Estimates for ideal, clean interfaces

formula	functional	remark	work of separation [J/m²]
Hf3Si2(110)/PtCoO2(01-12)	surrogate r²SCAN+rVV10	-	4.12
YCu5(10-10)/PtS(101)	surrogate r²SCAN+rVV10	this method failed a lab check: work of separation	2.87